{"formula": "Rb₂UZrO₆", "sg": "Fm3̄m", "xc": "ML-HSE06", "estimated band gap [eV]": 3.76}
{"formula": "MgB₂GaZrN₅", "sg": "P3m1", "xc": "ML-HSE06", "estimated band gap [eV]": 2.21}
{"formula": "RhTeAt", "sg": "C2/m", "xc": "ML-HSE06", "estimated band gap [eV]": 0.63}
{"formula": "Rb₂BaSnTe₄", "sg": "I4̄2m", "xc": "ML-DD-RSH-CAM with spin-orbit coupling", "estimated band gap [eV]": 2.01}
{"formula": "Ho2Ge2O7", "sg": "P41212", "xc": "ML-HSE06", "remark": "4f levels left out", "estimated band gap [eV]": 5.77}
{"formula": "ZnSc₂CrO₆", "sg": "P2₁/c", "xc": "ML-HSE06", "estimated band gap [eV]": 2.38}
{"formula": "PtAl₂S₄", "sg": "I4/m", "xc": "ML-HSE06+D3", "estimated band gap [eV]": 2.48}
{"formula": "BaNdGaO₄", "sg": "Aem2", "xc": "ML-HSEsol", "remark": "4f levels left out", "estimated band gap [eV]": 4.92}